{"compound": "monoclinic Pt2InTe(010) surface", "space_group": "P21/c, No. 14", "method": "ML-r2SCAN", "workfunction [eV]": 4.6}
{"compound": "monoclinic Ti2Pt2SnSi", "space_group": "Pm, No. 6", "system": "P_Si center, growth conditions giving the lowest defect formation energy", "method": "ML-r2SCAN with HSE06 band edges", "remark": "further charges may be stable", "formation energy ΔEf with the Fermi level at the center of the bandgap [eV]": 0.5}
{"compound": "tetragonal FrCuCoS2", "space_group": "I-4m2, No. 119", "method": "ML-r2SCAN", "estimated electronic band gap [eV]": 0.7}
{"compound": "Al", "space_group": "Fm-3m", "system": "dilute Cr solute", "method": "ML-r2SCAN", "heat of solution with respect to the pure elemental solute [eV]": -0.4}
{"compound": "amorphous Al48Sc35Ta17 oxide", "method": "ML-r2SCAN+rVV10", "remark": "a learned potential made the glass", "ΔEf [eV atom⁻¹]": -3.4}
{"compound": "I4/mmm CaO2(001) on I-43m Ca4Al6O13(100)", "method": "ML-r2SCAN+rVV10", "remark": "this method failed a lab check", "work of separation (WoS) [J m⁻²]": 0.7}
{"compound": "triclinic GaSe2", "space_group": "P1, No. 1", "system": "Sb_Se center, growth conditions giving the lowest defect formation energy", "method": "ML-r2SCAN+rVV10 with HSE06 band edges", "remark": "further charges may be stable", "formation energy ΔEf with the Fermi level at the center of the bandgap [eV]": 1.1}
{"compound": "tetragonal LaNiBi2(100) surface", "space_group": "P4/nmm, No. 129", "method": "ML-r2SCAN+rVV10", "γ_surf [J m⁻²]": 0.9}
{"compound": "Fm-3m NiSi2(110) on C2/c LuNbO4(110)", "method": "ML-r2SCAN+rVV10 with HSE06 band edges", "remark": "this method failed a lab check", "n-type Schottky barrier [eV]": 2.0}
{"compound": "tetragonal Hf3TiO8", "space_group": "I-42m, No. 121", "system": "for T = 300 K", "method": "ML-r2SCAN", "monoisotopic lattice thermal conductivity [W m⁻¹ K⁻¹]": 2.9}
{"compound": "Ga in the Ag matrix (T = 650 K)", "method": "ML-r2SCAN", "grain-boundary segregation free energy ΔG_seg [eV]": -0.2}
{"compound": "amorphous Ta2Zr2O9 on InGaAs2", "method": "ML-r2SCAN with hybrid band edges", "remark": "a learned potential made the glass; this method failed a lab check", "conduction band offset (CBO, barrier for electrons) [eV]": 2.2}
{"compound": "rhombohedral yttrium oxide chloride(10-11) surface", "system": "from the bulk band edges", "method": "ML-HSE06", "E_vac − E_VBM [eV]": 8.4}
{"compound": "KBiGeS4", "space_group": "P21/c", "method": "ML-r2SCAN+rVV10", "remark": "without LO-TO splitting", "highest optical phonon frequency at Γ [cm⁻¹]": 410}
{"compound": "monoclinic Ba14Sc6P2S12O(010) surface", "space_group": "C2/m, No. 12", "method": "ML-r2SCAN", "workfunction [eV]": 2.1}
{"compound": "boron arsenide (110) covered by AuCu", "method": "ML-r2SCAN", "specific interface energy γi [J m⁻²]": 1.3}
{"compound": "rhombohedral Zr3InPb6N9(0001) surface", "space_group": "R-3c, No. 167", "system": "from the bulk band edges", "method": "ML-r2SCAN", "E_vac − E_VBM [eV]": 4.0}
{"compound": "1L-MoS2/magnesium(0001) interface", "method": "ML-r2SCAN+rVV10 with HSE06 band edges", "remark": "this method failed a lab check", "n-type Schottky barrier [eV]": 0.4}
{"compound": "CrRh3", "space_group": "Pm-3m", "method": "ML-r2SCAN", "remark": "without LO-TO splitting", "highest optical phonon frequency at Γ [cm⁻¹]": 229}
{"compound": "Bi2Ge3O9", "space_group": "P63/m", "method": "ML-HSE06+D3", "estimated electronic band gap [eV]": 4.6}
{"compound": "rhombohedral Al4Zn15Co8Ir5(01-15) surface", "space_group": "R3, No. 146", "method": "ML-r2SCAN", "γ_surf [J m⁻²]": 1.7}
{"compound": "Yb3TiP7WO24", "space_group": "P1", "method": "ML-HSE06", "estimated electronic band gap [eV]": 0.9}
{"compound": "PbS2", "space_group": "I4/mcm", "system": "(310) surface", "method": "ML-r2SCAN+rVV10", "γ_surf [J m⁻²]": 0.5}
{"compound": "orthorhombic Na(O2)F", "space_group": "C2221, No. 20", "method": "ML-r2SCAN", "remark": "without LO-TO splitting", "highest optical phonon frequency at Γ [cm⁻¹]": 1291}
{"compound": "gallium nitride (10-10) covered by gold", "method": "ML-r2SCAN with HSE06 band edges", "remark": "this method failed a lab check", "n-type Schottky barrier [eV]": 1.4}
{"compound": "GeSb6O8(SO4)2", "space_group": "P-1", "system": "(01-1) surface, from the bulk band edges", "method": "ML-HSE06", "E_vac − E_VBM [eV]": 7.1}
{"compound": "monoclinic bismuth oxytelluride (Bi2O2Te)", "space_group": "C2/c, No. 15", "system": "Si_Bi center, growth conditions giving the lowest defect formation energy", "method": "ML-r2SCAN+rVV10 with HSE06 band edges", "remark": "further charges may be stable", "formation energy ΔEf with the Fermi level at the center of the bandgap [eV]": 3.0}
{"compound": "monoclinic HgZn2S3", "space_group": "Cc, No. 9", "system": "V_Zn center, growth conditions giving the lowest defect formation energy", "method": "ML-r2SCAN+rVV10 with HSE06 band edges", "remark": "further charges may be stable", "formation energy ΔEf with the Fermi level at the center of the bandgap [eV]": 1.6}
{"compound": "orthorhombic BeCd3Te3Se(010) surface", "space_group": "Pmn21, No. 31", "method": "ML-r2SCAN+rVV10", "E_vac − E_VBM [eV]": 5.6}
{"compound": "monoclinic VNiPd4(31-1) surface", "space_group": "C2/m, No. 12", "method": "ML-r2SCAN", "γ_surf [J m⁻²]": 1.7}
{"compound": "monolayer PdSe2 on Ni(111)", "method": "ML-r2SCAN+rVV10 with HSE06 band edges", "remark": "this method failed a lab check", "n-type Schottky barrier [eV]": 1.0}
{"compound": "amorphous Si-Al-P-Zr-O (cation ratio Si:Al:P:Zr = 64:24:6:6)", "method": "ML-r2SCAN", "remark": "a learned potential made the glass", "dielectric constant κ (static)": 4.9}